These notes report only estimates from a machine-learned model of what the named methods would give, not calculations or measurements. Some random noise has been added.

Density functional theory with ML-r2SCAN+rVV10 puts the film-substrate work of separation (including relaxation, with the impurity remaining on the surface where it is more stable) for a film of Ta(110) on C-ended antiperovskite-type Ti3AlC(111) with 1 ML of N at the interface (remark: this method has passed no lab check, and failed one on pairs that react) at about 3.90 J/m².
The ML-r2SCAN separation energy per unit area (after relaxation, impurity kept on the side that minimizes the energy) for a layer of W(110) on a substrate of TaN-ended ε-Fe2N-type Ta2N(10-11) with Si at a dose of 9.2e14 cm^-2 sandwiched between them (remark: not checked against measurements) is 2.68 J/m2.
The ML-r2SCAN value of the work of adhesion (energy per area to part the interface into relaxed surfaces, leaving the impurity where the energy is lower) for Os(0001) deposited over 11.0 atoms/nm² of C on anti-CdI2-type Ta2C(01-12) (remark: not checked against measurements) is 2.4 J/m².
The predicted film-substrate work of separation (including relaxation, with the impurity remaining on the surface where it is more stable) for Ga(010) in contact with Sr-ended SrVO3(001) (cubic perovskite structure) across an interface containing H at an areal density of 6.9 nm^-2 (remark: not checked against measurements), using ML-r2SCAN, is 0.55 J/m².
ML-r2SCAN+rVV10 predicts the relaxed separation work for a film of Ag(111) on rock salt-type TaN(001) with 12.3 atoms/nm² of C at the interface (remark: this method has passed no lab check, and failed one on pairs that react) to be 2.2 J/m2.
In the ML-r2SCAN+rVV10 description of La(111) bonded to TiN(001) (rock salt structure) with P at a dose of 4.5e14 cm^-2 in between (remark: this method has passed no lab check, and failed one on pairs that react), the relaxed work of adhesion is 1.20 J/m².
We report the ML-r2SCAN relaxed film-substrate work of separation for an overlayer of In(101) on Hf-ended aluminium diboride-type HfB2(0001) with N impurities at 9.2e14 cm⁻² at the buried interface (remark: not checked against measurements) as 0.83 J/m².
Result for the interface between Nb(110) and HfO2(-111) (baddeleyite structure) containing 11.5 atoms/nm² of Cr (remark: this method failed a lab check: a work of adhesion's change between two substrates), ML-r2SCAN+rVV10 level, interfacial work of separation (both surfaces relaxed, impurity retained by the one that binds it more strongly): 2.02 J/m2.
Applied to the interface between Au(111) and rutile-type SnO2(101) containing 0.87 ML of Si (remark: this method failed a lab check: a work of adhesion's change between two substrates), ML-r2SCAN+rVV10 gives the work of separation (relaxed, with the impurity staying on whichever surface gives the lower energy) as 2.4 J/m².
Density functional theory with ML-r2SCAN puts the work of separation (relaxed separated slabs minus the joined interface, per unit area, with the impurity on its preferred side) for the W(110)-on-TaN(110) (rock salt structure) interface carrying 12.2 F atoms per square nanometre (remark: not checked against measurements) at about 0.09 J/m2.
The value we adopt for the ML-r2SCAN relaxed separation work of the Pd(001)/PtCoO2(01-12) (delafossite structure) stack with Mg at 1/3 monolayer coverage between the layers (remark: not checked against measurements) is 1.7 J/m2.
This section concerns rock salt-type VC(001) coated with Ni(001), with F impurities at 7.8e14 cm⁻² at the boundary (remark: not checked against measurements), whose relaxed adhesion energy (work per area to split the interface, minimized over which surface keeps the impurity) in ML-r2SCAN is 1.3 J/m².
For a layer of Cu(111) on a substrate of MoSi-ended Mo3Si(001) (A15 structure) with a sheet density of 7.4e14 P atoms per cm² sandwiched between them (remark: this method has passed no lab check, and failed one on pairs that react), ML-r2SCAN+rVV10 gives the relaxed separation work as about 2.3 J/m2.
For Pt3Sn(111) in contact with MgF2(101) (rutile structure) across an interface containing a sheet density of 3.0e14 Mg atoms per cm² (remark: this method failed a lab check: a work of adhesion's change between two substrates), we find the ML-r2SCAN+rVV10 relaxed film-substrate work of separation to be 1.3 J/m2.
Entry for Pd(001)/rutile-type SnO2(110) with 0.82 ML of F between film and substrate (remark: this method failed a lab check: a work of adhesion's change between two substrates): ML-r2SCAN+rVV10 work of separation after relaxation = 1.65 J/m2.
As for Pd(111) bonded to HfO2(111) (baddeleyite structure) with C at 13.3 atoms per nm² in between (remark: not checked against measurements), the relaxed separation work with ML-r2SCAN comes out at 0.1 J/m².
Within the ML-r2SCAN+rVV10 approximation, the relaxed separation work (lower of the values for leaving the impurity on the film or on the substrate) for Ag(111) on ZrN(001) (rock salt structure) with 14.3 N atoms per square nanometre trapped beneath the film (remark: this method has passed no lab check, and failed one on pairs that react) takes the value 0.6 J/m2.
